Rough figures, taken from calculations and perturbed at random

Crystal	Symmetry	System	Theory	Remark	Result
monoclinic HfO2	-	nearest-neighbour configuration of the V_O defect and substitutional Ba on the Hf site	approximate HSE06	the host may rearrange around Ba_Hf–v_O(+2); a lower state of Ba_Hf–v_O(+2) may be missing; the host may rearrange around Ba_Hf(0)	binding energy (positive if they attract) (Ba_Hf(0) + v_O(+2) → Ba_Hf–v_O(+2)) 2.39 eV
4H-SiC	-	complex of oxygen substituting for carbon and a V_Si vacancy	approximate HSE06	v_Si can rearrange into a lower defect	reaction energy gain for O_C(0) + v_Si(-2) → O_C–v_Si(-2) 4.95 eV
wurtzite GaN	-	As on N's site next to Be on Ga's site	approximate HSE06	As_N–Be_Ga can rearrange into a lower defect	transition level above valence band (+1/0) 0.39 eV
alpha-Al2O3	R-3c	La_Al substitution next to titanium at an aluminum site	approximate HSE06	-	binding energy (positive if they attract) (La_Al(0) + Ti_Al(-1) → La_Al–Ti_Al(-1)) 0.52 eV
wurtzite AlN	-	Sc on Al's site next to a vacancy of N	approximate HSE06	-	energy gain upon Sc_Al(0) + v_N(-2) → Sc_Al–v_N(-2) 1.44 eV
monoclinic ZrO2	-	complex of germanium substituting for zirconium and strontium replacing a zirconium atom	approximate HSE06	the host may rearrange around Ge_Zr–Sr_Zr(0)	energy of the 0/-2 transition below the conduction band bottom 3.06 eV